Estimates for ideal, clean interfaces

At the ML-estimated r2SCAN+rVV10 level, the Cd(10-11) (P63/mmc)/Nb2C(011) (Pnma) interface shows a work of separation of 2.45 J/m². At the ML-estimated r2SCAN+rVV10 level, the BaMgF4(010) (Cmc21)/BaTe3(100) (P-421m) interface shows a work of separation of 0.22 J/m². At the ML-estimated r2SCAN+rVV10 level, the In(110) (I4/mmm)/Ag3Sn(001) (Pmmn) interface shows a work of separation of 1.18 J/m². At the ML-estimated r2SCAN+rVV10 level, the ZrRu(100) (Pm-3m)/BiCuS2(001) (Pnma) interface (remark: this method failed a lab check: work of separation) shows a work of separation of 3.43 J/m². At the ML-estimated r2SCAN+rVV10 level, the TaRu(101) (P4/mmm)/Ga2O3(01-12) (R-3c) interface (remark: this method failed a lab check: work of separation) shows a work of separation of 2.91 J/m². At the ML-estimated r2SCAN+rVV10 level, the Mo3Te4(01-12) (R-3)/VTc(110) (Pm-3m) interface shows a work of separation of 1.7 J/m². According to ML-estimated r2SCAN+rVV10, Pnma Ni3B(010) on I-42d SiO2(101) (remark: this method failed a lab check: work of separation) has a work of separation of 2.28 J/m². At the ML-estimated r2SCAN+rVV10 level, the NbPd3(001) (I4/mmm)/NiSi2(111) (Fm-3m) interface shows a work of separation of 3.57 J/m². At the ML-estimated r2SCAN+rVV10 level, the Hf2Si(101) (I4/mcm)/FeAl6(100) (Cmcm) interface shows a work of separation of 3.29 J/m². According to ML-estimated r2SCAN+rVV10, Fd-3m YRh2(100) on Im-3m Na(100) has a work of separation of 1.37 J/m². According to ML-estimated r2SCAN+rVV10, the Zr5Al3C(10-10) (P63/mcm)/Pr2O3(0001) (P-3m1) interface (remark: this method failed a lab check: work of separation) has a work of separation of 1.58 J/m². At the ML-estimated r2SCAN+rVV10 level, Pm-3m MgAg(110) on P-3m1 SiTe2(0001) shows a work of separation of 1.29 J/m². At the ML-estimated r2SCAN+rVV10 level, the LaMg2(100) (Fd-3m)/TiO(20-1) (C2/m) interface shows a work of separation of 1.8 J/m². At the ML-estimated r2SCAN+rVV10 level, the Bi2S3(100) (Pnma)/Bi2TeO5(100) (Aem2) interface shows a work of separation of 0.28 J/m². At the ML-estimated r2SCAN+rVV10 level, the interface between Nb(110) and Li2CO3(001) (remark: this method failed a lab check: a work of adhesion's change between two substrates) shows a work of separation of 0.48 J/m². According to ML-estimated r2SCAN+rVV10, the TiSi2(021) (Cmcm)/Sr2NI(0001) (R-3m) interface (remark: this method failed a lab check: work of separation) has a work of separation of 0.2 J/m². According to ML-estimated r2SCAN+rVV10, the PdSe2(001) (Pbca)/BaMg2Sb2(0001) (P-3m1) interface has a work of separation of 0.57 J/m². At the ML-estimated r2SCAN+rVV10 level, the Ho2O2Se(0001) (P-3m1)/SiO2(100) (P41212) interface shows a work of separation of 2.49 J/m². At the ML-estimated r2SCAN+rVV10 level, Fm-3m ThN(100) on C2/m MnPS3(001) (remark: this method failed a lab check: work of separation) shows a work of separation of 1.41 J/m². According to ML-estimated r2SCAN+rVV10, Fm-3m CdF2(110) on P-4m2 Ga2AsP(001) [zincblende (100)] has a work of separation of 1.42 J/m². At the ML-estimated r2SCAN+rVV10 level, the Cu2O(111) (Pn-3m)/MnPS3(001) (C2/m) interface shows a work of separation of 0.63 J/m². At the ML-estimated r2SCAN+rVV10 level, the MoSi2(101) (I4/mmm)/BeO2H2(001) (P212121) interface (remark: this method failed a lab check: work of separation) shows a work of separation of 0.53 J/m². At the ML-estimated r2SCAN+rVV10 level, the SrAg5(0001) (P6/mmm)/YNi2(111) (Fd-3m) interface shows a work of separation of 2.31 J/m². According to ML-estimated r2SCAN+rVV10, the SrTl(110) (Pm-3m)/Fe3Al(111) (Fm-3m) interface has a work of separation of 1.91 J/m². At the ML-estimated r2SCAN+rVV10 level, the B6P(10-11) (R-3m)/CsGeI3(11-20) (R3m) interface shows a work of separation of 1.44 J/m². At the ML-estimated r2SCAN+rVV10 level, Cmcm NiB(010) on Pnma PtGe(001) shows a work of separation of 2.22 J/m². According to ML-estimated r2SCAN+rVV10, the Cu2SnTe3(010) (Imm2)/Ni3Si(111) (Pm-3m) interface has a work of separation of 1.67 J/m². At the ML-estimated r2SCAN+rVV10 level, the FeCo(110) (Pm-3m)/Sb2Se3(101) (Pnma) interface (remark: this method failed a lab check: work of separation) shows a work of separation of 2.21 J/m². At the ML-estimated r2SCAN+rVV10 level, the YRh2(110) (Fd-3m)/NaCl(110) (Fm-3m) interface (remark: this method failed a lab check: work of separation) shows a work of separation of 0.82 J/m². According to ML-estimated r2SCAN+rVV10, the Ca3SiO(110) (Pnma)/InGaO3(0001) (P63/mmc) interface has a work of separation of 2.34 J/m². At the ML-estimated r2SCAN+rVV10 level, the HgPo(110) (Fm-3m)/YNiSb(110) (F-43m) interface (remark: this method failed a lab check: work of separation) shows a work of separation of 2.03 J/m². At the ML-estimated r2SCAN+rVV10 level, the Hf(0001) (P63/mmc)/Sr4P2O(101) (I4/mmm) interface (remark: this method failed a lab check: work of separation) shows a work of separation of 1.58 J/m².